Values estimated by a neural network for possibly hypothetical materials (not simulated directly)

Q: What does ML-r2SCAN+rVV10 give for Rh(111) in contact with WSi-terminated W5Si3(110)?
A: The interfacial separation is 1.83 Å.